# Neural-network predictions (not first-principles results)

According to ML-r2SCAN+rVV10, P6/mmm ScB2(11-20) on Immm RbO(011) has a minimum distance across the interface d$_{min}$ of 3.15 Å. At the ML-r2SCAN with HSE06 band edges level, N$_\text{S}$ in Co$_{2}$Ge$_{3}$S$_{3}$ (R$\bar{3}$, rhombohedral) (remark: further charges may be stable) shows a (0/-) charge transition level below the CBM of 1.21 eV. At the ML-HSE06 level, S$_\text{As}$ in CsAsS$_{2}$ (Pbca, orthorhombic) (remark: further charges may be stable) shows a (0/-) charge transition level below the CBM of 1.52 eV. At the ML-r2SCAN level, Ti$_{2}$HfScO (P4/mmm, tetragonal) (remark: probably metallic, and in good metals electrons carry most of the heat) shows a κ$_{min}$ of 1.08 W/m·K.